compound  symmetry  functional  compression modulus [GPa]
ScMgAuAl  No. 216  ML-r²SCAN  91